Sr2Zn2As2S (space group R-3m); ML-r²SCAN+rVV10; estimated energy gap 1.1 eV
Ti4SiCN8 (space group P2_1/c); ML-r²SCAN+rVV10; enthalpy of formation -1.3 eV/atom
amorphous Hf20.7Ge9.3Si1.7Zr1.7O66.7; ML-r²SCAN (remark: a learned potential made the glass); DC dielectric constant 14
Mn5Co6Ge (001) (space group Immm); ML-r²SCAN; electron work function 4.3 eV
β-Al0.5Ga1.5O3/β-AlIn0.5Ga0.5O3 on β-Al0.25In0.5Ga1.25O3(010); an ML model of a dielectric-dependent hybrid + SOC (remark: this method failed a lab check); band offset CBM(β-AlIn0.5Ga0.5O3) − CBM(β-Al0.5Ga1.5O3) -0.3 eV
amorphous B82Si18 oxide; ML-r²SCAN+rVV10 (remark: a learned potential made the glass); mass density ρm 2.0 g/cc
Ca3AlP3 (space group Pnma), lanthanum on the calcium site, in the growth that favours it most; ML-r²SCAN with HSE06 band edges (remark: further charges may be stable); defect formation energy E^f for a mid-gap Fermi level -0.1 eV
InGaP2(110) with a Ni3Si overlayer; ML-r²SCAN; areal energy density of the interface 1.0 J m-2